Estimates for ideal, clean interfaces

Compound & Theory & Remark & W_sep [J m⁻²] \\
\hline
Fm-3m LaTe(100) on I-42m V3S(110) & surrogate r2SCAN+rVV10 & - & 1.4 \\
P3221 SiO2(10-11) on Pn-3m Ag2O(100) & surrogate r2SCAN+rVV10 & - & 1.9 \\
monoclinic HfSe3(10-1) on a γ-AgI(110) substrate & surrogate r2SCAN+rVV10 & - & 0.2 \\
marcasite-type NiSb2(010) on a L12 VRh3(110) substrate & surrogate r2SCAN+rVV10 & - & 4 \\
cubic Na2Se(111) on a cubic SrF2(111) substrate & surrogate r2SCAN+rVV10 & - & 0.3 \\
P-4m2 InGaSb2(100) [zincblende (110)] on Pm-3m KMgH3(110) & surrogate r2SCAN+rVV10 & - & 0.6 \\
L12 VRh3(110) on a tetragonal Mo2B(101) substrate & surrogate r2SCAN+rVV10 & - & 6.2 \\
hexagonal Ti2AlC(0001) on a trigonal Ti2O(01-11) substrate & surrogate r2SCAN+rVV10 & - & 3.8 \\
P-3m1 Ba5Nb4O15(0001) on Fm-3m Rb2Se(111) & surrogate r2SCAN+rVV10 & - & 0.9 \\
tetragonal Ta2B(101) on a rhombohedral Y2C(0001) substrate & surrogate r2SCAN+rVV10 & - & 2.7 \\
cubic ZrRh3(110) on a hexagonal Ti2InN(0001) substrate & surrogate r2SCAN+rVV10 & - & 5.5 \\
P-3m1 PtSe2(0001) on P63/mmc MoS2(0001) & surrogate r2SCAN+rVV10 & this method failed a lab check: work of separation & 0.3 \\
P-31c Ti6O(0001) on Fm-3m SrCl2(111) & surrogate r2SCAN+rVV10 & this method failed a lab check: work of separation & 1.1 \\
Fddd TiSi2(010) on P6/mmm ZrB2(10-11) & surrogate r2SCAN+rVV10 & - & 2.9 \\
hexagonal MoN(10-11) on a face-centered cubic Ag(100) substrate & surrogate r2SCAN+rVV10 & - & 2 \\
rock-salt TbAs(100) on a hexagonal NbAu2(10-11) substrate & surrogate r2SCAN+rVV10 & - & 2 \\